# Machine-learning estimates for materials that may not exist

Ce(001) on Ni2Si(100) (Co2Si structure) by ML-r2SCAN+rVV10 (remark: this method failed a lab check) -> work of separation 3.49 J/m2